Machine-learning estimates, not calculations

formula  method  remark  work of separation [J/m²]
Ag(100) on top of HfB<sub>2</sub>(11-20)  ML-estimated r2SCAN+rVV10  -  2.73
Ag<sub>3</sub>PSe<sub>4</sub>(110) on top of RbBr(100)  ML-estimated r2SCAN+rVV10  -  0.22
Lu(10-11) on top of WTe<sub>2</sub>(001)  ML-estimated r2SCAN+rVV10  -  1.96
Nb<sub>3</sub>Sn(111) on top of Th<sub>3</sub>N<sub>4</sub>(0001)  ML-estimated r2SCAN+rVV10  this method failed a lab check: work of separation  2.35
Ba<sub>2</sub>TiO<sub>4</sub>(10-1) on top of CuCl(110)  ML-estimated r2SCAN+rVV10  -  0.74
Ni<sub>3</sub>Sn<sub>4</sub>(100) on top of Au(111)  ML-estimated r2SCAN+rVV10  -  2.47
P6/mmm LaCu2(0001) on Fm-3m Mg2Sn(111)  ML-estimated r2SCAN+rVV10  this method failed a lab check: work of separation  1.59
Pm-3m HoMg(100) on I4/mmm Sr3Ti2O7(001)  ML-estimated r2SCAN+rVV10  this method failed a lab check: work of separation  2.39
BP(110) on top of SrCaSi(100)  ML-estimated r2SCAN+rVV10  -  1.11
Al(111)/baddeleyite-structured ZrO<sub>2</sub>(111)  ML-estimated r2SCAN+rVV10  this method failed a lab check: a work of adhesion's change between two substrates  1.15
V(110) on top of Ni<sub>3</sub>Sn<sub>4</sub>(100)  ML-estimated r2SCAN+rVV10  -  3.61
NbPd<sub>3</sub>(112) on top of Si<sub>2</sub>N<sub>2</sub>O(100)  ML-estimated r2SCAN+rVV10  this method failed a lab check: work of separation  3.23
Y<sub>2</sub>BiO<sub>2</sub>(001) on top of Zr<sub>5</sub>Te<sub>4</sub>(110)  ML-estimated r2SCAN+rVV10  -  1.42
K(110)/graphite-structured C(0001)  ML-estimated r2SCAN+rVV10  this method failed its lab check  0.49
Y<sub>2</sub>C(10-14) on top of Y<sub>2</sub>BiO<sub>2</sub>(101)  ML-estimated r2SCAN+rVV10  -  1.87
Mo<sub>3</sub>Ga(110) on top of hexagonal Co(0001)  ML-estimated r2SCAN+rVV10  -  4.32
Ca(001)/MoO<sub>2</sub>(−101)  ML-estimated r2SCAN+rVV10  this method has passed no lab check, and failed one on pairs that react  2.53
monoclinic MoO<sub>2</sub>(010) on top of WS<sub>2</sub>(0001)  ML-estimated r2SCAN+rVV10  this method failed a lab check: work of separation  0.25
PbTi<sub>3</sub>O<sub>7</sub>(001) on top of NaYS<sub>2</sub>(0001)  ML-estimated r2SCAN+rVV10  -  0.9
CuZn(110)/SrSnO<sub>3</sub>(001)  ML-estimated r2SCAN+rVV10  this method failed a lab check: a work of adhesion's change between two substrates  1.31
I4/mmm VNi3(001) on Fm-3m SrF2(110)  ML-estimated r2SCAN+rVV10  this method failed a lab check: work of separation  0.77
Y<sub>4</sub>C<sub>5</sub>(010) on top of BaTe(100)  ML-estimated r2SCAN+rVV10  this method failed a lab check: work of separation  0.89
P63/mmc Mg(0001) on P3121 IrGe4(0001)  ML-estimated r2SCAN+rVV10  -  2.05
NdCd(110) on top of Tm(10-10)  ML-estimated r2SCAN+rVV10  -  2.08